# A fitted model's guesses for known or invented materials (not calculations)

1. film of I4_1/amd YSi2(103) on Fd-3m HfW2(110): ML-r2SCAN+rVV10 (remark: this method failed a lab check) work of separation 4.09 J/m²
2. F-43m BeSe(110) on P63/mmc Hf(10-10): ML-r2SCAN+rVV10 (remark: this method failed a lab check) work of separation 1.92 J/m²
3. film of P31c Si3N4(10-10) on P6_3/mmc MoTe2(0001): ML-r2SCAN+rVV10 (remark: this method failed a lab check) work of separation 0.58 J/m²
4. P63/mmc Be(0001) on P21/c Pd7Se2(001): ML-r2SCAN+rVV10 (remark: this method failed a lab check) work of separation 3.16 J/m²
5. film of R-3c Ti2O3(0001) on Fd-3m C(110): ML-r2SCAN+rVV10 (remark: this method failed a lab check) work of separation 3.06 J/m²
6. film of Fm-3m Pt(100) on P-3m1 PtTe2(0001): ML-r2SCAN+rVV10 (remark: this method failed a lab check) work of separation 2.16 J/m²
7. film of P-6m2 WC(11-20) on F-43m BeS(111)B: ML-r2SCAN+rVV10 (remark: this method failed a lab check) work of separation 2.11 J/m²
8. Fm-3m Ir(111) on Pm-3m YZn(110): ML-r2SCAN+rVV10 (remark: this method failed a lab check) work of separation 4.43 J/m²
9. P63/mcm Zr5Si3(10-11) on Pnma TiSi(110): ML-r2SCAN+rVV10 (remark: this method failed a lab check) work of separation 3.14 J/m²
10. P42/n Zr3Ge(100) on I-42m Cu2ZnSiTe4(001): ML-r2SCAN+rVV10 (remark: this method failed a lab check) work of separation 2.47 J/m²
11. film of Pnma ZrGe(010) on P2_1/m ZrS3(001): ML-r2SCAN+rVV10 (remark: this method failed a lab check) work of separation 1.23 J/m²
12. film of Fm-3m VN(100) on P2/c YTaO4(010): ML-r2SCAN+rVV10 (remark: this method failed a lab check) work of separation 0.98 J/m²
13. I4/mmm Sr3Ti2O7(001) on R-3c Al2O3(01-12): ML-r2SCAN+rVV10 (remark: this method failed a lab check) work of separation 1.67 J/m²
14. film of Pnnm FeAs2(101) on Fm-3m CaO(100): ML-r2SCAN+rVV10 (remark: this method failed a lab check) work of separation 0.76 J/m²
15. film of P6/mmm ZrB2(0001) on R-3m RbLaS2(0001), lattice match 2: ML-r2SCAN+rVV10 (remark: this method failed a lab check) work of separation 0.36 J/m²
16. film of P6_3/mmc Tm(0001) on P6_3/mmc V2AlC(0001): ML-r2SCAN+rVV10 (remark: this method failed a lab check) work of separation 3.57 J/m²
17. film of R-3m Ba3Nb2O8(01-15) on Fm-3m SrO(100): ML-r2SCAN+rVV10 (remark: this method failed a lab check) work of separation 0.72 J/m²
18. film of F-43m ThNiSn(110) on Fm-3m TiC(100): ML-r2SCAN+rVV10 (remark: this method failed a lab check) work of separation 2.24 J/m²
19. film of Cm InGa3N4(010) [wurtzite (11-20)] on F-43m InSb(110): ML-r2SCAN+rVV10 (remark: this method failed a lab check) work of separation 0.89 J/m²
20. film of Im-3m Mo(110) on Immm K2PtS2(001), lattice match 3: ML-r2SCAN+rVV10 (remark: this method failed a lab check) work of separation 0.49 J/m²
21. P63/mmc BN(0001) on R-3c GaBO3(10-11): ML-r2SCAN+rVV10 (remark: this method failed a lab check) work of separation 0.33 J/m²
22. film of P6/mmm ZrB2(0001) on I-42d CaGeN2(110): ML-r2SCAN+rVV10 (remark: this method failed a lab check) work of separation 3.37 J/m²
23. film of R-3m Bi3Se4(0001) on Pm-3m TiRu(111), lattice match 3: ML-r2SCAN+rVV10 (remark: this method failed a lab check) work of separation 3.16 J/m²
24. film of Fm-3m Ag(111) on P3_221 SiO2(01-11), lattice match 2: ML-r2SCAN+rVV10 (remark: this method failed a lab check) work of separation 1.05 J/m²
25. film of Pmmn TaNi3(001) on I4/mmm Ca4Sb2O(001): ML-r2SCAN+rVV10 (remark: this method failed a lab check) work of separation 1.74 J/m²
26. film of P6_3mc CdS(11-20) on I4/mmm Ca4As2O(001): ML-r2SCAN+rVV10 (remark: this method failed a lab check) work of separation 0.83 J/m²
27. film of Pbcn BiVO4(010) on I-42m Cu2CdGeTe4(110): ML-r2SCAN+rVV10 (remark: this method failed a lab check) work of separation 0.37 J/m²
28. film of I-42d ZnSnP2(110) on P4_2/mnm MgH2(100): ML-r2SCAN+rVV10 (remark: this method failed a lab check) work of separation 0.94 J/m²
29. film of P6_3/mmc Ti2GaN(0001) on F-43m InSb(110), lattice match 2: ML-r2SCAN+rVV10 (remark: this method failed a lab check) work of separation 2.61 J/m²
30. P4/mmm FePt(101) on P6322 BaAl2O4(0001): ML-r2SCAN+rVV10 (remark: this method failed a lab check) work of separation 1.69 J/m²
31. film of Pm-3n Nb3Au(111) on Pa-3 PtP2(110): ML-r2SCAN+rVV10 (remark: this method failed a lab check) work of separation 4.00 J/m²
32. P4/mmm BaNb4O6(001) on P63/mmc Hf2S(10-12): ML-r2SCAN+rVV10 (remark: this method failed a lab check) work of separation 2.74 J/m²